C10H9BrN2O6 (space group P-1) by ML-r2SCAN+rVV10 → ρ 1.95 g/cm³
Co2MnCs5Br13 (space group R32) by ML-r2SCAN+U+rVV10 → effective hole mass for density of states calculations 4.6 mₑ